# Values estimated by a neural network

[ML-r2SCAN+rVV10] Ge41Si6Te48Se5 glass (remark: a learned potential made the glass): formation energy per atom = 0.0 eV/atom
[ML-r2SCAN meta-GGA] cubic Pt (Fm-3m, no. 225), single barium impurity atom: heat of solution ΔH_sol from the pure element = 1.4 eV
[ML-r2SCAN meta-GGA] triclinic CsSbBrF3 (P-1, no. 2): conduction-band effective mass = 1.3 m_e
[an ML model of a dielectric-dependent hybrid with spin–orbit coupling] β-Al1.25In0.5Ga0.25O3/β-Al0.5In0.25Ga1.25O3 on β-Ga2O3(001) (remark: this method failed a lab check): VBM of β-Al1.25In0.5Ga0.25O3 relative to β-Al0.5In0.25Ga1.25O3 = -0.2 eV
[ML-r2SCAN meta-GGA] tetragonal Pd6AlRu (P4/mmm, no. 123): K0 = 192 GPa
[ML-r2SCAN meta-GGA] Si0.76Al0.24O1.663N0.145 glass (remark: a learned potential made the glass): ε(0) = 4.8
[ML-r2SCANh] orthorhombic PbGd2O4 (Pnma, no. 62): high-frequency dielectric constant ε∞ = 4.8
[ML-r2SCAN+rVV10] hexagonal BaLaBeO3F (P-6m2, no. 187): K0 = 111 GPa
[ML-r2SCAN meta-GGA] TaZr on amorphous HfSiO4 with 7 O/nm² between them (remark: a learned potential made the glass; this method failed a lab check): effective work function of the metal on the dielectric = 3.9 eV
[an ML model of a dielectric-dependent hybrid with spin–orbit coupling] interface of β-In0.25Al0.75GaO3 with β-Ga1.5Al0.5O3, strained to β-Al1.25In0.5Ga0.25O3 (010) (remark: this method failed a lab check): CBM of β-Al0.5Ga1.5O3 relative to β-Al0.75In0.25GaO3 = 0.0 eV
[ML-HSE06 with spin–orbit coupling] ZnS0.875Te0.125/Al0.6875Ga0.3125As on Ge(110) (remark: this method failed a lab check): VBM of ZnS0.875Te0.125 relative to Al0.6875Ga0.3125As = -0.7 eV
[ML-r2SCAN, quasi-harmonic to first order] orthorhombic LaTiN2 (Pmmn, no. 59): r²SCAN orientation-averaged coefficient of linear thermal expansion at 300 K = 8 10⁻⁶/K